Estimates, from a fitted model

For each compound: ML-estimated heat of formation [eV/atom]; ML-estimated bulk modulus K [gigapascals]; ML-estimated thermal conductivity [W/(m K)]
Cs2NbCl6 (space group Fm-3m): -1.97 11.5 0.60
RuO: -0.73 251 36.8
MgBi3: -0.14 39.8 11.5
LaAlRh4: -0.65 158 16.3
In4Fe3Ag2SnS12: -0.59 54 1.30
K2GeO3: -2.08 47.4 2.52
ScCo3: -0.27 141 25.3
Ag3InS3: -0.36 45.1 0.343
Hg3ICl4: -0.66 15.4 0.355
TiCuO3: -2.30 90 4.08
CsEu0.98Hg0.02Cl3: -2.56 21.6 0.96
Co2ZrGa: -0.55 161 26.1
CaCs4I6: -1.82 11.2 0.496
NaMoN2: -0.60 139 16.3
Rb2VH5S6: -0.69 12.5 0.85
AsSeF5: -1.81 13.0 1.09
Yb2Mg: -0.11 23.5 21.4
Ti6MnCo5: -0.40 159 24.8
Gd3Zn4: -0.40 57 11.2
Sb2B2Ag9P3: 0.06 66 9.5
Er2Te3O12: -2.00 127 3.73
LuBr3: -2.12 17.7 1.48
YNiIn3: -0.48 79 22.2
Cs2TbO3: -2.50 49.0 1.33